Machine-learning estimates, not calculations

Task: estimate the ML-predicted HSE06 result for the Ta_Zr substitutional defect and the Ni-on-Zr substitution side by side in monoclinic ZrO2 (remark: shallow levels aren't counted).
Answer: transition level for 0/-1 relative to the VBM 1.47 eV

Task: estimate the ML-HSE06 result for a complex of substitutional Bi on the Si sublattice and a Mn interstitial in silicon (remark: shallow levels aren't counted).
Answer: +2/+1 level, VBM-referenced 0.63 eV

Q: What does estimated HSE06 give for a nearest-neighbor pair of a zinc atom occupying a gallium site and cadmium at a gallium site in wurtzite GaN (P63mc) (remark: shallow levels aren't counted)?
A: The ε(-1/-2) referenced to the valence band edge is 1.23 eV.

Q: What does ML-HSE06 give for a complex of a B_Hf substitution and zirconium replacing a hafnium atom in m-HfO2 (remark: shallow levels aren't counted)?
A: The -1/-2 thermodynamic level (from VBM) is 5.19 eV.

Task: estimate the estimated HSE06 result for a Ni_i interstitial beside Re substituting for Al in α-Al2O3 (remark: shallow levels aren't counted).
Answer: ε(0/-1) referenced to the valence band edge 6.37 eV

Q: What does ML-predicted HSE06 give for the C_O substitutional defect adjacent to the Lu-on-Zr substitution in HfZrO4 (Pc) (an ordered alloy) (remark: shallow levels aren't counted)?
A: The transition level above valence band (+1/0) is 3.25 eV.

Q: What does estimated HSE06 give for a single Zr atom replacing Al next to W on the Al sublattice in wurtzite AlN (P63mc) (remark: shallow levels aren't counted)?
A: The (-1/-2) level measured from the valence band maximum is 5.27 eV.

Q: What does surrogate HSE06 give for one Lu atom in place of a host Zn atom in the first coordination shell of Si substituting for O in InGaZnO4 (P2/m) (an ordered alloy) (remark: shallow levels aren't counted)?
A: The ε(+3/+2) referenced to the valence band edge is 1.52 eV.

Q: What does ML-predicted HSE06 give for the Ga_Ge-H_i pair in zinc-blende SiGe (F-43m) (an ordered alloy) (remark: shallow levels aren't counted)?
A: The (0/-2) level measured from the valence band maximum is 1.04 eV.

Task: estimate the surrogate HSE06 result for Hf in place of one Ca atom paired with a F atom at an interstitial site in fluorite CaF2 (remark: shallow levels aren't counted).
Answer: +2/+1 level, VBM-referenced 0.83 eV

Q: What does estimated HSE06 give for the C_S substitutional defect in the first coordination shell of Ga on the Mo sublattice in 2H-MoS2 (P63/mmc) (remark: shallow levels aren't counted)?
A: The 0/-1 thermodynamic level (from VBM) is 0.33 eV.

Q: What does estimated HSE06 give for the K-on-Si substitution paired with the Be interstitial at nearest-neighbour distance in beta-Si3N4 (remark: shallow levels aren't counted)?
A: The -1/-3 level, VBM-referenced is 4.98 eV.

Q: What does estimated HSE06 give for the 1NN complex of one Si atom in place of a host Ga atom with the Cu interstitial in beta-Ga2O3 (C2/m) (remark: shallow levels aren't counted)?
A: The +2/0 ionization level above the VBM is 3.7 eV.

Q: What does surrogate HSE06 give for Al on the Ga site next to Ti on the Ga site in zinc-blende GaAs (F-43m) (remark: shallow levels aren't counted)?
A: The location of ε(+1/0) above the valence band edge is 0.66 eV.

Q: What does ML-HSE06 give for a complex of a C_B substitution and a Hf_B substitution in BN (F-43m) (remark: shallow levels aren't counted)?
A: The transition level above valence band (+2/0) is 3.8 eV.

Q: What does ML-predicted HSE06 give for a complex of P on the Ge site and a Cu_i interstitial in alpha-quartz GeO2 (P3121) (remark: shallow levels aren't counted)?
A: The thermodynamic +2/0 level above the valence band is 3.5 eV.

Task: estimate the ML-estimated HSE06 result for substitutional Sn on the C sublattice beside O on the C site in 4H-SiC (P63mc) (remark: shallow levels aren't counted).
Answer: transition level above valence band (+2/0) 1.84 eV

Q: What does estimated HSE06 give for one Hf atom in an interstitial position directly beside the Ni-on-Hf substitution in HfSiO4 (I41/amd) (remark: shallow levels aren't counted)?
A: The +3/+2 level, VBM-referenced is 1.12 eV.

Task: estimate the estimated HSE06 result for Sc on Si's site next to Y on Si's site in alpha-quartz SiO2 (P3221) (remark: shallow levels aren't counted).
Answer: +2/+1 charge-state transition energy above the VBM 0.16 eV

Q: What does ML-predicted HSE06 give for a nearest-neighbor pair of Zr at an Al site and Fe substituting for Al in rhombohedral LaAlO3 (R-3c) (remark: shallow levels aren't counted)?
A: The ε(+1/0) above the valence band maximum is 3.3 eV.

Q: What does ML-predicted HSE06 give for N replacing an O atom beside Mg in place of one Si atom in orthorhombic Si2N2O (remark: shallow levels aren't counted)?
A: The ε(-2/-3) referenced to the valence band edge is 3.99 eV.

Task: estimate the ML-HSE06 result for the As_O-Sn_In pair in bixbyite In2O3 (remark: shallow levels aren't counted).
Answer: ε(+2/0) − E_V 1.52 eV

Task: estimate the ML-HSE06 result for Se on S's site next to a vacancy of W in bulk 2H-WS2 (remark: shallow levels aren't counted).
Answer: transition level above valence band (-1/-2) 0.8 eV

Q: What does ML-estimated HSE06 give for the Ga_Mg-Be_i pair in rock-salt MgO (remark: shallow levels aren't counted)?
A: The energy of the +3/+1 transition above the valence band top is 4.22 eV.